Estimates, from a fitted model

compound | ML-estimated static dielectric constant
Zr2S4Br2O11, 9.1
GeZn2, 21.8
MnO6SrTi2, 97
O12SbTlV3Yb, 13.2
Li2S7W2, 9.9
KO4VZn, 7.7
H3KNi, 11.6
AgCoPI4, 8.0